Machine-learning estimates for materials that may not exist (not first-principles results).

When a-S-Sb-Ga-Ge (6 at.% Sb, 6 at.% Ga and 3 at.% Ge, balance S) is calculated with ML-r²SCAN+D3 (remark: a learned potential made the glass), the form. energy is -0.07 eV per atom. When amorphous Si53Al24La23 oxynitride with 9% N is calculated with ML-DFT (r2SCAN) (remark: a learned potential made the glass), the form. energy is -2.98 eV per atom. We ran ML-DFT (r2SCAN) on amorphous Si84La16 oxide (remark: a learned potential made the glass) and found that its form. energy is -3.04 eV per atom. We ran ML-r²SCAN+D3 on a-Te-As-S (19 at.% As and 18 at.% S, balance Te) (remark: a learned potential made the glass) and found that its form. energy is 0.08 eV per atom.